Approximate values from a learned model for materials that may not exist

Nb4Cr2Co7MoIr (P63/mmc) by ML-r²SCAN -> highest plasma frequency ω_p in any direction 2.16 eV
Ru3AuAl2 (P4122) by ML-r²SCAN -> highest plasma frequency ω_p in any direction 4.81 eV